Estimated by a model fitted to DFT

estimated r2SCAN+rVV10 gives cubic TiIr$_3$ (100) on orthorhombic ZrGe$_2$ (010) a separation work of 5.63 J/m^2.
estimated r2SCAN+rVV10 predicts that orthorhombic Zn$_2$SnO$_4$ (011) [spinel (111)] on 6H SiC (0001)B has a separation work of 3.67 J/m^2.
estimated r2SCAN+rVV10 gives hexagonal Ti$_2$GaC (0001) on orthorhombic W$_2$C (010) a separation work of 5.16 J/m^2.
estimated r2SCAN+rVV10 predicts that hexagonal WC (10-11) on orthorhombic Cu$_3$Sn (021) has a separation work of 2.98 J/m^2.
estimated r2SCAN+rVV10 gives fcc Co (100) on TiSi$_2$ (010) (Cmcm) a separation work of 5.82 J/m^2.
estimated r2SCAN+rVV10 predicts that hexagonal LaGa$_2$ (10-12) on α-MoGe$_2$ (001) has a separation work of 2.47 J/m^2.
estimated r2SCAN+rVV10 predicts that delafossite PtCoO$_2$ (01-12) on hexagonal MoS$_2$ (0001) (remark: this method failed a lab check: work of separation) has a separation work of 0.74 J/m^2.
estimated r2SCAN+rVV10 predicts that hexagonal YCu$_5$ (0001) on tetragonal HfO$_2$ (001) (remark: this method failed a lab check: work of separation) has a separation work of 1.55 J/m^2.